Estimates, from a fitted model

Columns: ML-estimated band gap E_g [eV]; ML-estimated bulk modulus B [GPa]; ML-estimated thermal conductivity [W/(m K)]; ML-estimated high-frequency dielectric constant
S0.9Te0.1 | 2.3, 11, 1.32, 5.9
Na1.5Cs0.5KSb (Fm-3m, #225) | 0.9, 19, 0.79, 7.0
Al0.68In0.32P | 2.4, 80, 16.6, 7.9
Ba0.4Mn0.6Mg2Sb2 | 0.8, 37, 2.66, 9.4
Nd2MgIrSe0.1O5.9 | 0.8, 160, 3.25, 6.4
CuSbPbS0.7Se2.3 | 0.9, 34, 0.52, 12.9
Pt2Pr2O7 | 1.5, 190, 4.98, 6.0
Pna21 Li0.85Na0.15InSe2 | 2.7, 34, 2.69, 5.1
Ga5GeBi4Se12 | 1.1, 34, 0.66, 10.5
Sm2CaO4 | 5.2, 110, 2.25, 4.07
ordered ZnSn0.5Si0.5As2 | 1.3, 71, 4.20, 11.2
Ba2Si0.97As0.03Te2Se2 | 1.9, 29, 0.67, 5.9
Zn2P0.95V0.05HO5 | 4.9, 78, 2.71, 2.88
NdSiClO3 | 6.5, 100, 2.45, 3.35
RbCsO | 2.0, 22, 1.03, 3.66
YGd3O6 | 5.4, 140, 4.86, 3.79
Na5IO6 | 3.4, 59, 2.59, 2.71
InHN2 | 2.3, 65, 8.8, 5.2
Er4SiTe4 | 0.44, 49, 0.98, 10.8
Ag0.378Cs0.042Bi2S3 | 0.8, 47, 1.06, 13.4
Mo4Be3As6O24 | 2.9, 29, 2.50, 3.76
ZnN0.05O0.95 | 3.1, 140, 16.3, 3.73
Gd2Sn2S2O5 | 2.8, 120, 3.03, 5.1
RbSbP2S6 | 2.8, 18, 0.91, 5.3
Ca2P3HO9 | 7.7, 65, 2.00, 2.62
W0.7Mo0.3O2 | 0.9, 250, 12.5, 7.2
Ba0.2Ca0.8Se (Fm-3m, #225) | 3.6, 48, 4.00, 4.97
Mg5SrO6 (C2/m, #12) | 6.6, 140, 6.6, 3.16
Cu1.8Ag0.2GeSe3 | 0.9, 61, 0.97, 12.2
NdTlS2 | 2.1, 44, 1.23, 7.0
Sn2In3CsTe6S3 | 1.4, 19, 0.54, 6.9
LaVS2O8 | 2.9, 55, 2.11, 3.28